Surrogate-model predictions

According to surrogate r2SCAN+rVV10, a film of nickel monoboride (110) on gallium arsenide (110) (remark: this method failed a lab check: work of separation) has a work of interfacial separation of 1.92 J m-2. According to surrogate r2SCAN+rVV10, a film of PdCu₃(110) on CZTS(100) (remark: this method failed a lab check: work of separation) has a work of interfacial separation of 1.92 J m-2. According to surrogate r2SCAN+rVV10, a film of bismuth silicon oxide (110) on LiTa₃O₈(110) has a work of interfacial separation of 0.47 J m-2. At the surrogate r2SCAN+rVV10 level, a film of HfSiS(001) on YPt₂(110) shows a work of interfacial separation of 1.23 J m-2. At the surrogate r2SCAN+rVV10 level, P4/nmm ThOTe(001) on Fm-3m RbI(100) shows a work of interfacial separation of 0.18 J m-2. According to surrogate r2SCAN+rVV10, a film of dinickel boride (110) on CaAgAs(10-10) (remark: this method failed a lab check: work of separation) has a work of interfacial separation of 2.92 J m-2. According to surrogate r2SCAN+rVV10, a film of tantalum hemicarbide (10-10) on magnesium tantalate (101) (remark: this method failed a lab check: work of separation) has a work of interfacial separation of 2.29 J m-2. At the surrogate r2SCAN+rVV10 level, P63/mmc Dy(0001) on I4/mmm NbPd3(101) shows a work of interfacial separation of 3.86 J m-2. At the surrogate r2SCAN+rVV10 level, a film of perovskite calcium stannate (010) on zinc tin phosphide (100) shows a work of interfacial separation of 1.01 J m-2. According to surrogate r2SCAN+rVV10, I4/mmm Pt2Si(100) on P4/mbm Mo3B2(100) has a work of interfacial separation of 3.9 J m-2. According to surrogate r2SCAN+rVV10, a film of sodium antimonide (0001) on magnesium chloride (0001) has a work of interfacial separation of 0.23 J m-2. At the surrogate r2SCAN+rVV10 level, Pm-3m PrCd(110) on Fd-3m LaRh2(111) shows a work of interfacial separation of 2.44 J m-2. According to surrogate r2SCAN+rVV10, a film of TmTl(100) on nickel(II) sulfide (11-20) has a work of interfacial separation of 3.7 J m-2. According to surrogate r2SCAN+rVV10, a film of chromium(110) on LaMg₂(111) has a work of interfacial separation of 2.45 J m-2. At the surrogate r2SCAN+rVV10 level, a film of MgBe₂N₂(0001) on sodium phosphide (10-10) shows a work of interfacial separation of 0.25 J m-2. According to surrogate r2SCAN+rVV10, a film of zinc(0001) on Ba₂PCl(10-14) (remark: this method failed a lab check: work of separation) has a work of interfacial separation of 0.94 J m-2.